Crystal; Space group; Method; Modulus of elasticity in shear [GPa]
Pr2U4Ga3Co5; I-4m2; ML-r²SCAN; 36.3
Cu4LaSi2; Cmmm, orthorhombic; ML-r²SCAN; 63
Al4CuPdBa2; Amm2, orthorhombic; ML-r²SCAN; 30.1
In4Y3La2; P-3, trigonal; ML-r²SCAN; 24.3
Cu5Pb3; Pmmn; ML-r²SCAN; 22.5
YPO4; I-4, tetragonal; ML-r²SCAN; 22.2
Ga2B2N; R-3m, rhombohedral; ML-r²SCAN; 81
PdBaF4; I4/mcm, tetragonal; ML-r²SCAN+rVV10; 15.5